In place of calculations or measurements, all entries below give a machine-learned model's estimate of what the named method would yield. Some random noise has been added.

ML-estimated r2SCAN | the TiN(001)/ilmenite-type ZnTiO3(10-14) boundary decorated with N at an areal density of 10.6 nm^-2 (remark: not checked against measurements) | interfacial work of separation | 0.18 J/m²
If you need the pair stabilization energy (energy saved by combining two neutral defects into a neutral complex) for substitutional Sb and Au substituting for Si on neighbouring sites in Si (Fd-3m), ML-estimated HSE06 gives about 1.17 eV.
If ML-estimated HSE06 is used for a vacancy with one Zn and one Si on neighbouring lattice sites in Ge (remark: all defects neutral), the resulting total vacancy-dopant binding energy is about 0.84 eV.
We report the ML-estimated r2SCAN+rVV10 relaxed separation work (lower of the values for leaving the impurity on the film or on the substrate) for the Cd(0001)/Al-ended aluminium diboride-type AlB2(0001) boundary decorated with S at a coverage of 0.57 ML (remark: this method has passed no lab check, and failed one on pairs that react) as 0.4 J/m2.
